Formula & Symmetry & Case & Functional & Remark & Result \\
\hline
K$_2$SeCl$_4$ & I4/mmm, no. 139 & oxygen incorporated on the chlorine sublattice ($\mathrm{O_{Cl}}$) & an ML model of the study of a defect (r2SCAN+rVV10, against HSE06's band edges) & further charges may be stable & defect formation energy at mid-gap under the most favorable growth conditions 1.48 eV \\
NaLi$_2$VS$_4$ & Ama2, no. 40 & - & ML-r2SCAN+rVV10 & - & m$_e$* 3.3 m_e \\